{"compound": "trigonal Ba7I2F12", "space_group": "#164", "method": "ML-r2SCAN", "predicted E_g [eV]": 4.53}
{"compound": "amorphous Ge18Al4Se78", "method": "an ML model of a learned potential", "mass per unit volume [g/cc]": 3.94}
{"compound": "Dy2Cu2Ag", "space_group": "P4/mbm", "system": "neutral Cu vacancy, Cu-rich", "method": "ML-r2SCAN", "formation energy E_f [eV]": 0.67}
{"compound": "rhombohedral Ag8Ga7AlO16", "space_group": "#166", "method": "ML-HSE06", "E_f [eV atom⁻¹]": -1.36}
{"compound": "amorphous (TiO2)0.621(Al2O3)0.276(B2O3)0.103", "method": "ML-r2SCAN+rVV10", "remark": "a learned potential made the glass", "Young's modulus E [GPa]": 126}
{"compound": "trigonal Li6GdDySb4", "space_group": "#164", "method": "ML-r2SCAN", "remark": "4f levels left out", "predicted E_g [eV]": 0.07}
{"compound": "rhombohedral BeAlBON2", "space_group": "#160", "method": "ML-r2SCAN", "CBM effective mass [mₑ]": 0.54}
{"compound": "monoclinic O2SiF8", "space_group": "#12", "method": "ML-r2SCAN+rVV10 and HSE06", "ε_s": 4.35}
{"compound": "amorphous Ge33Se67", "method": "ML-r2SCAN+D3", "remark": "a learned potential made the glass", "predicted band gap excluding tail states [eV]": 1.65}
{"compound": "InxGa1−xAs (x = 0.5)/In0.1875Ga0.8125As0.5Sb0.5 heterostructure, coherently strained to (001)-oriented InP", "method": "ML-HSE06+SOC", "remark": "this method failed a lab check", "barrier height for holes going from In0.5Ga0.5As to In0.1875Ga0.8125As0.5Sb0.5 [eV]": -0.44}
{"compound": "amorphous (HfO2)0.87(Ta2O5)0.13", "method": "ML-r2SCAN+rVV10", "remark": "a learned potential made the glass", "ΔE_form [eV atom⁻¹]": -3.56}
{"compound": "monoclinic BaWN3", "space_group": "#14", "method": "ML-r2SCAN", "bulk elastic modulus [GPa]": 78}
{"compound": "tetragonal NbAlSb", "space_group": "#129", "system": "(102) surface", "method": "ML-PBEsol", "γ_surf [J m⁻²]": 1.56}
{"compound": "tetragonal tungsten disilicide (001)/high-temperature barium metasilicate (001) interface", "method": "ML-r2SCAN+rVV10", "remark": "this method failed a lab check", "interface separation energy [J m⁻²]": 0.99}
{"compound": "bismuth scandate/BaxPb1−xHfO3 (x = 0.5) heterostructure, coherently strained to (001)-oriented KTaO3", "method": "an ML model of a dielectric-dependent hybrid+SOC", "remark": "this method failed a lab check", "barrier height for holes going from BiScO3 to Ba0.5Pb0.5HfO3 [eV]": 0.31}
{"compound": "amorphous Si10P71N19 (mass density 2.698 g cm⁻³)", "method": "ML-r2SCAN+rVV10", "remark": "a learned potential made the glass", "Young's modulus E [GPa]": 119}
{"compound": "In0.3125Al0.4375Ga0.25N/AlxGa1−xN (x = 0.5) heterostructure, coherently strained to (10−10)-oriented GaN", "method": "ML-HSE06+SOC", "remark": "this method failed a lab check", "barrier height for electrons going from In0.3125Al0.4375Ga0.25N to Al0.5Ga0.5N [eV]": 0.87}
{"compound": "monoclinic C11H13CuNO6", "space_group": "#4", "method": "ML-r2SCAN", "r2SCAN electronic dielectric constant": 2.87}
{"compound": "rhombohedral MnGe3Te4", "space_group": "#160", "system": "(10-11) surface", "method": "ML-r2SCAN+rVV10", "γ_surf [J m⁻²]": 0.42}
{"compound": "trigonal YCuZnAs2", "space_group": "#156", "method": "ML-r2SCAN", "rigidity modulus [GPa]": 36.1}
{"compound": "Pd12Cu3C", "space_group": "P4/mmm", "method": "ML-r2SCAN", "predicted E_g [eV]": 0.00}
{"compound": "IrPdZnGa", "space_group": "F-43m", "method": "ML-r2SCAN", "bulk elastic modulus [GPa]": 203}
{"compound": "cubic lead titanate (100) covered by hexagonal SrAgP(10-14)", "method": "ML-r2SCAN+rVV10 with HSE06 band edges", "barrier height for holes going from SrAgP to PbTiO3 [eV]": 2.83}
{"compound": "orthorhombic Sc2NiIr3", "space_group": "#65", "method": "ML-r2SCAN", "rigidity modulus [GPa]": 94}
{"compound": "orthorhombic Zr6Zn4TcMo", "space_group": "#38", "method": "ML-r2SCAN", "room-temperature resistivity [uOhm cm]": 111}
{"compound": "Au3W/alumina", "method": "ML-r2SCAN", "remark": "a learned potential made the glass; this method failed a lab check", "EWF [eV]": 4.72}
{"compound": "P63/mmc Er(0001) on R-3 La4Ti3O12(0001)", "method": "ML-r2SCAN+rVV10 with HSE06 band edges", "remark": "this method failed a lab check; 4f levels left out", "electron injection barrier [eV]": 0.40}
{"compound": "SmGaCo2As2O10", "space_group": "I-4", "system": "(102) surface, from the bulk band edges", "method": "ML-HSE06", "remark": "4f levels left out", "valence band maximum below the vacuum level [eV]": 7.48}
{"compound": "bismuth(0001)/calcium hexaboride-type lanthanum hexaboride (111)", "method": "ML-r2SCAN+rVV10", "remark": "this method failed a lab check", "work of interfacial separation per unit area [J m⁻²]": 0.52}
{"compound": "amorphous (HfO2)0.75(Al2O3)0.188(Li2O)0.063", "method": "ML-r2SCAN with HSE06's shift", "remark": "a learned potential made the glass; this method failed a lab check", "predicted E_g (Tauc) [eV]": 5.67}
{"compound": "cubic Rb4CaCd3F12", "space_group": "#229", "system": "V_Cd", "method": "ML-r2SCAN with HSE06 band edges", "remark": "further charges may be stable", "(+1/0) donor level above the valence band [eV]": 0.69}
{"compound": "amorphous Ga40Si23Sb13Se5S19", "method": "an ML model of a learned potential", "mass per unit volume [g/cc]": 4.26}